# Predictions of a model fitted to DFT for materials that may not exist

BaMg3Al5 (space group Cmcm), neutral Al vacancy, Al-rich by ML-DFT-r2SCAN -> ΔE_f 0.73 eV
ZrErC (space group #65), neutral C monovacancy, C-rich chemical potentials by ML-DFT-r2SCAN -> ΔE_f 2.20 eV
InS (indium monosulfide) (space group #225), neutral S monovacancy, S-rich chemical potentials by ML-r2SCAN+rVV10 -> ΔE_f 1.31 eV
MoTi4Se4 (space group #87), neutral Se monovacancy, Se-rich chemical potentials by ML-DFT-r2SCAN -> ΔE_f 4.08 eV
MoZr4N4 (space group #87), neutral N monovacancy, N-rich chemical potentials by ML-DFT-r2SCAN -> ΔE_f 3.58 eV
GaV2C (space group #194), neutral Ga monovacancy, Ga-rich chemical potentials by ML-DFT-r2SCAN -> ΔE_f 2.48 eV
AlCu11Y (space group #12), neutral Y monovacancy, Y-rich chemical potentials by ML-DFT-r2SCAN -> ΔE_f 3.80 eV
CsVN2 (space group C2/c), neutral V vacancy, V-rich by ML-DFT-r2SCAN -> ΔE_f 7.62 eV
MnCu5 (space group Cmmm), neutral Mn vacancy, Mn-rich by ML-DFT-r2SCAN -> ΔE_f 1.23 eV
In2Ti3S2 (space group #166), neutral In monovacancy, In-rich chemical potentials by ML-DFT-r2SCAN -> ΔE_f 1.42 eV
Rh2PdZnO6 (space group #65), neutral Pd monovacancy, Pd-rich chemical potentials by ML-DFT-r2SCAN -> ΔE_f 2.62 eV
Y8Te6PdAu (space group #47), neutral Te monovacancy, Te-rich chemical potentials by ML-r2SCAN+rVV10 -> ΔE_f 4.19 eV
ScSrBaO4 (space group #107), neutral O monovacancy, O-rich chemical potentials by ML-DFT-r2SCAN -> ΔE_f -0.28 eV
Pd16Bi2Se3 (space group #229), neutral Pd monovacancy, Pd-rich chemical potentials by ML-DFT-r2SCAN -> ΔE_f 0.25 eV
Cr2Ru2O11 (space group Pmmn), neutral Cr vacancy, Cr-rich by ML-r2SCAN+U -> ΔE_f 8.53 eV
YGd2N3 (space group #71), neutral N monovacancy, N-rich chemical potentials by ML-DFT-r2SCAN -> ΔE_f 2.67 eV
YO2 (space group #12), neutral Y monovacancy, Y-rich chemical potentials by ML-DFT-r2SCAN -> ΔE_f 13.91 eV
FeMn3Hf2 (space group #166), neutral Fe monovacancy, Fe-rich chemical potentials by ML-DFT-r2SCAN -> ΔE_f 2.63 eV
RuLuBa3O8 (space group #42), neutral Ru monovacancy, Ru-rich chemical potentials by ML-DFT-r2SCAN -> ΔE_f 7.65 eV
Fe3Ge2 (space group #166), neutral Ge monovacancy, Ge-rich chemical potentials by ML-DFT-r2SCAN -> ΔE_f 1.81 eV
W3MoSe8 (space group P-6m2), neutral W vacancy, W-rich by ML-r2SCAN+rVV10 -> ΔE_f 5.62 eV
In2Pd5Tb (space group #139), neutral Pd monovacancy, Pd-rich chemical potentials by ML-DFT-r2SCAN -> ΔE_f 1.19 eV
AlLiCa3As2Se2 (space group #10), neutral Se monovacancy, Se-rich chemical potentials by ML-DFT-HSE06 -> ΔE_f 5.08 eV
GaS (gallium(II) sulfide) (space group #187), neutral Ga monovacancy, Ga-rich chemical potentials by ML-r2SCAN+rVV10 -> ΔE_f 3.23 eV
PbBa3F8 (space group #139), neutral F monovacancy, F-rich chemical potentials by ML-DFT-r2SCAN -> ΔE_f 6.10 eV
Hf3CO8 (space group P-43m), neutral C vacancy, C-rich by ML-DFT-r2SCAN -> ΔE_f 6.47 eV
Rh14Sr5B10 (space group #69), neutral B monovacancy, B-rich chemical potentials by ML-DFT-r2SCAN -> ΔE_f 1.60 eV
La3Mn3Cu3Si3Ir (space group #25), neutral Si monovacancy, Si-rich chemical potentials by ML-DFT-r2SCAN -> ΔE_f 2.55 eV
Sn2HfO6 (space group #136), neutral O monovacancy, O-rich chemical potentials by ML-DFT-r2SCAN -> ΔE_f 4.82 eV
huntite CaMg3C4O12, neutral O monovacancy, O-rich chemical potentials by ML-DFT-r2SCAN -> ΔE_f 4.90 eV
AuYBaSi3 (space group #69), neutral Au monovacancy, Au-rich chemical potentials by ML-DFT-r2SCAN -> ΔE_f 1.91 eV
GaNi15Ge4 (space group #123), neutral Ni monovacancy, Ni-rich chemical potentials by ML-DFT-r2SCAN -> ΔE_f 1.01 eV